Calculated results with some random noise added

Q: What does approximate HSE06 give for a complex of substitutional Sn on the Ga sublattice and Zn substituting for Ga in β-Ga2O3 (space group C2/m)?
A: The pair binding energy (Sn_Ga(+1) + Zn_Ga(0) → Sn_Ga–Zn_Ga(+1)) is 0.29 eV.

Task: estimate the approximate HSE06 result for interstitial hydrogen beside nitrogen substituting for oxygen in rock-salt MgO.
Answer: ε(0/-2) above the valence band maximum 6.74 eV

Q: What does approximate r2SCAN give for S(i) in the -2 charge state in SiO2 (space group P3221) (α-quartz)?
A: The long-range migration barrier (along [0 0 1]) is 0.02 eV.

Q: What does approximate HSE06 give for a nearest-neighbor pair of a Zr atom occupying a Hf site and substitutional Sr on the Hf sublattice in ferroelectric orthorhombic HfO2 (remark: the host may rearrange around Sr_Hf–Zr_Hf(+2); the host may rearrange around Sr_Hf–Zr_Hf(+1))?
A: The transition level for +2/+1 relative to the VBM is 0.59 eV.

Task: estimate the approximate HSE06 result for the nearest-neighbour pair of the N_i defect and one As atom in place of a host Si atom in silicon.
Answer: binding energy with the Fermi level at the valence band's top 0.07 eV

Q: What does approximate HSE06 give for Hf in interstitial configuration, q = +4 in zinc-blende InP?
A: The hopping barrier for long-range diffusion (in all three dimensions) is 2.24 eV.

Q: What does approximate HSE06 give for Si substituting for Al in the first coordination shell of Zr on the Al sublattice in wurtzite AlN?
A: The binding energy of the +1 complex is 0.54 eV.

Task: estimate the approximate HSE06 result for the first-neighbour pair formed by Hf at a site normally held by Al and Ge at a site normally held by Al in α-Al2O3.
Answer: binding energy of the neutral pair 3.03 eV

Q: What does approximate r2SCAN give for Ga_Zr bound to a nearest-neighbour Zr vacancy with charge -5 in ZrO2 (space group P21/c) (monoclinic) (remark: The guest and the vacancy have formal charges of one sign, so they may repel, and be kept together only by the definition)?
A: The long-range migration barrier (along [0 1 0]) is 2.3 eV.

Task: estimate the approximate HSE06 result for the 0 state of the Pt interstitial in BeO (wurtzite).
Answer: migration barrier (within the (0 0 1) plane) 1.27 eV

Q: What does approximate HSE06 give for F in place of one O atom paired with substitutional N on the O sublattice in Hf0.5Zr0.5O2 in hafnia's polar orthorhombic form, with Hf and Zr in alternate (001) planes?
A: The +2/0 level below the conduction band minimum is 3.77 eV.

Task: estimate the approximate HSE06 result for the nearest-neighbour pair of the V_B defect and O substituting for N in h-BN (space group P63/mmc) (remark: v_B(-3) may not be converged; v_B can rearrange into a lower defect).
Answer: fixed-charge binding energy for O_N(+1) + v_B(-3) → O_N–v_B(-2) 5.82 eV

Task: estimate the approximate r2SCAN result for Ga interstitial carrying total charge +3 in zinc-blende ZnSe.
Answer: migration barrier (in all three dimensions) 1.41 eV

Task: estimate the approximate r2SCAN result for the S interstitial in the -2 charge state in Y2O3 (bixbyite) (remark: In r2SCAN a form with the displaced host atom further from the guest, or the host further rearranged, lies up to 1.1 eV below the lowest compact form).
Answer: kinetic barrier to long-range diffusion (in all three dimensions) 1.92 eV

Q: What does approximate HSE give for substitutional vanadium on the Si site neighboring a Si antisite on the C site in 4H-carborundum?
A: The pairing energy (> 0 is attractive) for neutral pair from neutral constituents is 1.22 eV.

Task: estimate the approximate r2SCAN result for interstitial Mn atoms [+1] in zinc-blende BAs (unpaired electrons: 4).
Answer: hopping barrier for long-range diffusion (in all three dimensions) 1.55 eV

Q: What does approximate HSE06 give for the Co interstitial carrying total charge 0 in orthorhombic YF3 (unpaired electrons: 1)?
A: The energy barrier for diffusion (excluding formation) (along [0 1 0]) is 0.23 eV.

Q: What does approximate HSE06 give for F on O's site next to In on Sn's site in α-SnO?
A: The binding energy when E_F lies at the valence band's top is 0.55 eV.

Q: What does approximate HSE06 give for an extra H atom between lattice sites directly beside substitutional Na on the Sr site in tetragonal SrTiO3 (remark: sensitive to the host's soft mode; the perfect host can distort, which the reference lacks)?
A: The Fermi-level-dependent binding energy at the conduction band's bottom is 0.16 eV.

Q: What does approximate HSE06 give for the Si_Ga-Zn_Ga complex in zinc-blende GaP (space group F-43m)?
A: The binding energy with pair and constituents neutral is 2.61 eV.

Task: estimate the approximate r2SCAN result for the interstitial Pd atom [0] in La2O3 (hexagonal).
Answer: migration barrier (within the (0 0 1) plane) 0.51 eV

Task: estimate the approximate HSE06 result for C at a Ge site next to a H atom at an interstitial site in germanium.
Answer: binding energy of the neutral pair 1.41 eV

Q: What does approximate HSE06 give for Si replacing an In atom paired with Zn at a Ga site in CuAu-I ordered InGaAs2 (space group P-4m2) (an ordered alloy)?
A: The binding energy (positive if they attract) (between neutral defects) is 1.11 eV.

Q: What does approximate HSE06 give for the first-neighbour pair formed by a single Fe atom replacing Ga and Li substituting for Ga in wurtzite GaN?
A: The transition level for -1/-2 relative to the VBM is 1.48 eV.

Task: estimate the approximate HSE06 result for the -2 state of Zr_In bound to a nearest-neighbour In vacancy in In2O3 (bixbyite).
Answer: migration barrier (in all three dimensions) 3.07 eV

Task: estimate the approximate r2SCAN result for B_i^-1 in ZnS (zinc-blende).
Answer: migration barrier (in all three dimensions) 0.77 eV

Q: What does approximate HSE06 give for a nearest-neighbor pair of La substituting for Zr and F substituting for O in zircon (ZrSiO4) (remark: F_O–La_Zr(-2) has rearranged away from the named sites; the host may rearrange around F_O–La_Zr(-2); the host may rearrange around F_O(-1))?
A: The Fermi-level-dependent binding energy at the host's own trapped electron's level is -0.38 eV.

Q: What does approximate HSE06 give for F occupying one O site immediately neighbouring B at a site normally held by Si in zircon-type HfSiO4?
A: The transition level for 0/-2 relative to the VBM is 6.62 eV.

Q: What does approximate r2SCAN give for Ti(i)(+2) in Y3Al5O12 (garnet, unpaired electrons: 2)?
A: The migration barrier (in all three dimensions) is 0.55 eV.